{"formula": "Ca26Mg(O2)27", "sg": "I4/mmm, no. 139", "xc": "ML-DFT-HSE06", "predicted band gap E_g [eV]": 4.82}
{"formula": "AgCuPdO4", "sg": "Imma", "xc": "ML-DFT-HSE06", "predicted band gap E_g [eV]": 0.40}
{"formula": "Cs2NaZrCl6", "sg": "Fm-3m, no. 225", "xc": "ML-DFT-HSE06", "predicted band gap E_g [eV]": 1.46}
{"formula": "RbLi2Be2F7", "sg": "P21/c", "xc": "ML-DFT-HSE06", "predicted band gap E_g [eV]": 9.83}
{"formula": "Rb2KP", "sg": "F-43m, no. 216", "xc": "ML-DFT-HSE06", "predicted band gap E_g [eV]": 1.28}
{"formula": "Ba2PuNpMnGeO8", "sg": "P2_1/c, no. 14", "xc": "ML-DFT-HSE06", "predicted band gap E_g [eV]": 2.31}
{"formula": "CuHfH6", "sg": "R-3", "xc": "ML-DFT-HSE06", "predicted band gap E_g [eV]": 0.00}
{"formula": "KNaTiO2(O2)", "sg": "Cc", "xc": "ML-DFT-HSE06", "predicted band gap E_g [eV]": 4.89}